Read every value below as a machine-learned estimate of what the stated method would give, not as a calculation or measurement. Some random noise has been added.

For a system consisting of a Zn_i-S_O pair in rutile (titanium(IV) oxide), the ML-estimated DFT-HSE06 association energy (neutral pair from neutral constituents, isolated defects minus complex) is 0.2 eV.
For a system consisting of Si on Sb's site next to interstitial Au in zinc-blende GaSb (F-43m), the ML-estimated DFT-HSE06 binding energy (positive if they attract) (between neutral defects) is about 0.64 eV.
For the relaxed adhesion energy (work per area to split the interface, minimized over which surface keeps the impurity) of TiAl(101) in contact with Ti-terminated Ti2SnC(0001) across an interface containing 5.8 atoms/nm² of oxygen (remark: not checked against measurements), ML-estimated DFT-r2SCAN yields 2.7 J/m2.
In the case of the vacancy-centred S3V cluster in diamond-cubic Ge (Fd-3m) after capturing interstitial sulfur (remark: all defects neutral), the interstitial trapping energy from ML-estimated DFT-HSE06 is 1.8 eV.
The ML-estimated DFT-HSE06 functional places the complex binding energy (positive means attraction) for neutral pair from neutral constituents for the Ru_i–F_i center in θ-aluminium oxide (C2/m, No. 12) at 4.7 eV.
Turning to a film of Sn(100) on NbN(001) with 2.1 atoms of boron per square nanometre at the interface (remark: this method has passed no lab check, and failed one on pairs that react), the ML-estimated r2SCAN+rVV10 relaxed adhesion energy (work per area to split the interface, minimized over which surface keeps the impurity) amounts to 1.7 J/m2.
Result for the interface between Co(0001) and BaO(001) containing zirconium at a coverage of 0.20 ML (remark: not checked against measurements), ML-estimated DFT-r2SCAN level, work of adhesion (energy per area to part the interface into relaxed surfaces, leaving the impurity where the energy is lower): 1.4 J/m2.
The ML-estimated DFT-HSE06 data give the interstitial detachment energy (cost of moving the added interstitial far from the cluster, all species neutral) for the vacancy-dopant cluster AlV in diamond cubic Si (Fd-3m, No. 227) after capturing an extra zirconium atom between lattice sites as 2.6 eV.
Within ML-estimated DFT-HSE06, the binding energy Eb for neutral pair from neutral constituents (isolated defects minus complex) for Sc on Si's site next to interstitial Co in diamond cubic Si (Fd-3m) comes to 1.8 eV.
With the ML-estimated DFT-r2SCAN functional, the bulk-to-interface segregation energy for arsenic on the Si sublattice at the interface between ErAs (rock salt) and SiGe(001) (remark: an idealized interface) works out to -1.53 eV.
The table lists the ML-estimated DFT-HSE06 total complex binding energy (summed formation energies of the neutral constituents minus that of the neutral cluster) for a single Be2V defect in diamond-cubic Ge (Fd-3m) as about 1.2 eV.
The ML-estimated DFT-r2SCAN prediction for the interfacial segregation energy (energy at the preferred interface site, taking the semiconductor interior as zero) of selenium occupying one Si site in the interfacial region of HfRh3 (relaxed from COD 1537856)/Si(110) (remark: an idealized interface) is about -3.3 eV.
ML-estimated DFT-HSE06 predicts the association energy for neutral pair from neutral constituents (positive = bound) for a pair made of interstitial Cu and a Ta atom occupying an In lattice site (Cu_i–Ta_In) in bixbyite In2O3 (Ia-3, #206) to be -0.44 eV.
